Neural-network predictions for known or invented materials (not simulated directly):

Calculations on the (100) WPt5 surface (Cmmm, No. 65) with ML-RPBE yield a RPBE adsorption energy of H of -0.43 eV.
With ML-DFT (r2SCAN), we obtain for Ba2Ta6Si2Sn3O20 (P21/c, No. 14) (remark: without LO-TO splitting) an ω_max(Γ) of 997 cm^-1.
With ML-r2SCAN+rVV10, we obtain for rhenium (0001) on top of scheelite-structured calcium molybdate (001) (remark: this method failed a lab check) a reversible work per unit area to separate the interface into two free surfaces of 1.15 J/m2.
Calculations on the iridium ditelluride–platinum diselenide monolayer interface with ML-r2SCAN+rVV10 yield an unrelaxed work of separation W_sep of 0.38 J/m2.
Calculations on the (101) Ni9Si4B2 surface (Fmm2, No. 42) with an ML model of the study of adsorption in HSE06+D4 (starting from r2SCAN's structures) yield an energy change on hydrogen adsorption using the HSE06 hybrid functional with Grimme's D4 dispersion of -0.76 eV.
Calculations on the (113) Mg3Ni6Zn surface (P21/m, No. 11) with ML-DFT (r2SCAN) yield a DFT-r2SCAN adsorption energy of atomic sulfur of -2.53 eV.
Calculations on an In0.4375Ga0.5625As0.6875Sb0.3125/In0.9375Al0.0625As0.4375P0.5625 heterostructure, strained to GaAs (001) with ML-HSE06+SOC (remark: this method failed a lab check) yield a valence band offset E_v(In0.4375Ga0.5625As0.6875Sb0.3125) − E_v(In0.9375Al0.0625As0.4375P0.5625) of 0.67 eV.
Calculations on SrMgPd2Zn2 (P-3m1, No. 164) with ML-DFT (r2SCAN) yield a predicted band-gap energy of 0.00 eV.
Calculations on the (10-11) ZnNi2F6 surface (P-31m, No. 162) with ML-DFT (r2SCAN) yield an ionization energy of 7.50 eV.
Calculations on SrTaIn2RuO7 (R3m, No. 160) with ML-r2SCAN+rVV10 yield a modulus of rigidity (G) of 65 GPa.
With ML-DFT (r2SCAN), we obtain for Ag alloyed with Br (T = 800 K) a grain boundary segregation free energy of -0.50 eV.
Calculations on Pd7AuSb2 (P-31m) with ML-DFT (r2SCAN) yield a modulus of rigidity (G) of 33.0 GPa.